Within ML-r2SCAN+rVV10, Sr(001) on TiB(210) (FeB structure) (remark: this method failed a lab check) is found to have a work of separation of 1.6 J/m².
Within ML-r2SCAN meta-GGA, amorphous Mg85Ba15 oxide (remark: a learned potential made the glass) is found to have a static dielectric constant of 11.
Within ML-r2SCAN meta-GGA, V2AlC (vanadium aluminium carbide) (P63/mmc) is found to have a phonon-limited resistivity at 300 K of 17 μΩ cm.
HfRhH3 (R-3c) was studied in ML-r2SCAN meta-GGA, where its estimated band gap equals 0.0 eV.
Within ML-r2SCAN meta-GGA, U3Pt (I4/mcm) is found to have a formation energy of -0.4 eV per atom.
Within ML-r2SCAN meta-GGA, the amorphous SiO2/HfO2 interface modified by an oxide layer of 75 at.% Ce and 25 at.% Nd on a cation basis (remark: a learned potential made the glass; this method failed a lab check; the HfO2 is largely crystalline) is found to have a threshold shift of -0.49 V.
Within ML-HSE06+SOC, a GaAs/In0.5Ga0.5As0.5625Sb0.4375 heterostructure, pseudomorphic on InP(001) (remark: this method failed a lab check) is found to have an electron barrier from the first layer into the second of 0.0 eV.
Li2TiN2 (P-3m1) was studied in ML-r2SCAN meta-GGA (remark: without LO-TO splitting), where its highest zone-center phonon equals 668 cm⁻¹.
Hf3Cu2PdPt12Au2 (R-3) was studied in ML-r2SCAN meta-GGA, where its estimated band gap equals 0.0 eV.
Within ML-r2SCAN+rVV10, Si0.53Zr0.42Te0.05OxNy glass (N/(N+O) = 0.15) (remark: a learned potential made the glass) is found to have a density of 3.9 g/cm³.
Within ML-r2SCAN+rVV10, CsI2Cl5 (P21) is found to have an electron effective mass of 1.9 electron masses.
Within ML-r2SCAN+rVV10 with HSE06 band edges, Pm-3m LaB6(111) on F-43m GaP(100), fit 2 (remark: this method failed a lab check) is found to have an electron barrier of 1.4 eV.
ScVSb (Pnma) was studied in ML-r2SCAN meta-GGA, where its plasma frequency equals 1.7 eV.
Within ML-r2SCAN+D3, amorphous As18Te39Se43 (remark: a learned potential made the glass) is found to have an estimated gap without tail states of 1.2 eV.
Rb4Na3LiTl8O8 (Pm) was studied in ML-HSE06 hybrid DFT, where its estimated band gap equals 1.7 eV.
The (10-10) surface of Ti3RhPdIn3 (P-6) was studied in ML-r2SCAN meta-GGA, where its surface energy equals 1.4 J/m².
Within ML-r2SCAN meta-GGA, Hf2Be23Si9N30 (Cm) is found to have an estimated band gap of 3.2 eV.
TiN(001) on Hf-ended SrHfO3(101) (orthorhombic perovskite structure) was studied in ML-r2SCAN+rVV10 (remark: this method failed a lab check), where its work of separation equals 2.3 J/m².
Ba3Ca10Mn4In (P63/m) was studied in ML-r2SCAN+U, where its shear modulus equals 11 GPa.
TlPO3 (thallium(I) metaphosphate) (P21/c) was studied in ML-r2SCAN meta-GGA, where its static dielectric constant equals 14.
Within ML-r2SCAN+rVV10 with HSE06 band edges, I41/amd In2S3(001) on I222 Ag2BaSnS4(010) is found to have a valence offset (film less substrate) of -1.4 eV.
The (111) surface plane of Nb6TiPt (Pm-3) was studied in ML-r2SCAN meta-GGA, where its surface energy equals 2.4 J/m².
Within ML-r2SCAN meta-GGA, amorphous Si52Sc39Ti9 oxynitride with 37% N (remark: a learned potential made the glass) is found to have a formation energy of -2.5 eV/atom.
Na4CaMg3P4O16 (P63) was studied in ML-r2SCAN meta-GGA, where its bulk modulus equals 85 GPa.